## PtWSe3 (space group P312)
ML-r²SCAN+rVV10 results
unscreened Drude plasma energy: 1.39 eV

## BPH4 (space group P2_12_12_1, orthorhombic)
ML-r²SCAN + spin-orbit coupling results
energy separation of the spin-split valence bands: 0.02 meV

## La(AlCl4)3 (space group Fm-3c, cubic)
ML-r²SCAN + spin-orbit coupling results
conduction band spin splitting parameter α_c: 0.0000 eV Å

## orthorhombic BiTaO4(010) on trigonal HfS2(0001)
ML-r²SCAN+rVV10 results
minimum distance across the interface d_min: 3.21 Å

## rhombohedral Sr3P2O8(0001) on rhombohedral NaHF2(11-20)
ML-r²SCAN+rVV10 results
minimum distance across the interface d_min: 2.29 Å

## Nd3AuO6 (space group P-1, triclinic)
ML-r2SCAN results
optical birefringence: 0.294

## LaSeCl (space group P4/nmm, tetragonal)
ML-r²SCAN+rVV10 and r²SCAN results
Frohlich coupling strength for holes: 2.09

## SmLa2O4I (space group P4/mmm, tetragonal)
ML-r2SCAN results
vibrational free energy F_vib at T = 200 K: 25.9 meV/atom

## MoBr5 (space group P-1, triclinic)
ML-r²SCAN+U+rVV10 results
separation between the lowest conduction band and the next one of the same spin: 0.06 eV

## La3Ag2In4 (space group C2/m, monoclinic)
ML-r2SCAN results
universal anisotropic index: 0.40

## SrCaHgSbP (space group Cmc2_1, orthorhombic)
ML-r²SCAN+rVV10 results
highest zone-centre LO frequency: 298 1/cm

## BiZrO4 (space group P-1, triclinic)
ML-r2SCAN results
hydrostatic pressure coefficient of the energy gap: 6 meV/GPa